{"formula": "ZnFeAs₂O₇", "sg": "P1, triclinic", "xc": "ML-HSE06", "predicted band gap [eV]": 2.14}
{"formula": "ScSBr", "sg": "R3̄c, rhombohedral", "xc": "ML-r²SCAN", "compression modulus [GPa]": 21.9}
{"formula": "crystalline Ru₃Zr gate electrode on a-HfO₂, with 4.5 O/nm² at the interface", "xc": "ML-r²SCAN", "remark": "a learned potential made the glass; this method failed a lab check", "EWF [eV]": 4.38}
{"formula": "KBa₂PaSe₅", "sg": "Immm, orthorhombic", "xc": "ML-HSE06", "predicted band gap [eV]": 1.93}
{"formula": "BaCdGaF₇", "sg": "C2/c, monoclinic", "xc": "ML-r²SCAN", "ΔEf [eV per atom]": -3.19}
{"formula": "PrRh3C3", "sg": "P-6m2", "case": "(10-11) surface", "xc": "ML-r²SCAN", "E_vac − EF [eV]": 3.60}
{"formula": "Nb₂Ni₃Rh₃W₃", "sg": "R3̄m, rhombohedral", "xc": "ML-r²SCAN", "intraband plasma frequency [eV]": 3.41}
{"formula": "amorphous Si66Ga30As4 oxide", "xc": "ML-r²SCAN+rVV10", "remark": "a learned potential made the glass", "ρ [g/cc]": 2.87}
{"formula": "Be₈PtSe₁₀", "sg": "P222₁, orthorhombic", "case": "temperature: 300", "xc": "ML-r²SCAN+rVV10", "mean κ_lat at 300 K with no phonon–isotope scattering (r2SCAN phonon BTE) [W/m·K]": 20.6}
{"formula": "SiGe (50% Ge)/AlAs heterostructure on Ge(001)", "xc": "ML-HSE06 with spin–orbit coupling", "remark": "this method failed a lab check", "band offset VBM(Si₀.₅Ge₀.₅) − VBM(AlAs) [eV]": 0.83}
{"formula": "MnGe₂Se₄", "sg": "Ama2, orthorhombic", "xc": "ML-r²SCAN+rVV10", "effective hole mass [m_0]": 1.19}
{"formula": "Ti₂TaNb₂O₇(PO₄)₃", "sg": "P2/c, monoclinic", "xc": "ML-r²SCANh", "remark": "without LO-TO splitting", "highest-frequency Γ mode without LO–TO splitting [cm⁻¹]": 1205}